Output of a DFT surrogate for known or invented materials (not calculations)

Crystal & Symmetry & Case & Method & Remark & Estimated gap at face [eV] \\
\hline
ZnF₂ & P4₂/mnm & (110) surface plane & ML-r2SCAN+U & - & 3.83 \\
TePSe₂ & Pnma & (102) surface plane & ML-r2SCAN+rVV10 & - & 0.70 \\
K2PdF6 & P-3m1 & (0001) surface & ML-r2SCAN & - & 2.65 \\
Cu₃Zn₂Ta₁₀Ba₁₅O₄₅ & I4/mmm & (001) surface plane & ML-r2SCAN+U & - & 0.97 \\
ordered ZnTe₀.₇₅S₀.₂₅ & Pmmm & (103) surface plane & ML-r2SCAN+rVV10 & - & 1.14 \\
ThK₂Cl₆ & P1̄ & (1̄11) surface plane & ML-r2SCAN+rVV10 & - & 4.94 \\
Sr2NbO5 & Pnma & (101) surface & ML-r2SCAN & - & 0.49 \\
Ti₂MnCa₂O₈ & C2/c & (101̄) surface plane & ML-r2SCAN+U & - & 2.10 \\
AsSeBr & Pnma & (001) surface plane & ML-r2SCAN+rVV10 & - & 1.33 \\
WAl₂Ba₃O₉ & P6₃/mmc & (101̄0) surface plane & ML-r2SCAN+U & - & 2.73 \\
TaFrN₂ & I4̄2d & (001) surface plane & ML-r2SCAN & - & 1.26 \\
GaCd₂AgS₄ & I4̄2m & (101) surface plane & ML-r2SCAN & - & 1.42 \\
CaP₃ & C2/m & (001) surface plane & ML-r2SCAN & - & 0.19 \\
Mg₆Se₅S & C2/m & (131) surface plane & ML-r2SCAN & - & 2.52 \\
ordered Sr₀.₅Ca₀.₅SiO₃ & Pmn2₁ & (010) surface plane & ML-r2SCAN & - & 4.39 \\
ScBi₃O₆ & Cmc2₁ & (100) surface plane & ML-r2SCAN+U & - & 2.78 \\
BiGeSbO₆ & P3̄1c & (101̄0) surface plane & ML-r2SCAN & - & 2.74 \\
BiCdVO5 & P-1 & (100) surface & ML-r2SCAN+U & - & 3.18 \\
Ta2V3O9 & P21 & (100) surface & ML-r2SCAN & - & 0.35 \\
PbHfN₂ & R3̄m & (011̄2) surface plane & ML-r2SCAN & - & 0.92 \\
Ba₅SeO₄ & C2/m & (001) surface plane & ML-r2SCAN+rVV10 & - & 1.76 \\
TmTlS₂ & R3̄m & (101̄10) surface plane & ML-r2SCAN+rVV10 & 4f levels left out & 1.59 \\
Bi2ZnSe4 & C2/m & (010) surface & ML-r2SCAN+rVV10 & - & 0.96 \\
Ga₂Si₂O₇ & Pnn2 & (110) surface plane & ML-r2SCAN & - & 3.82 \\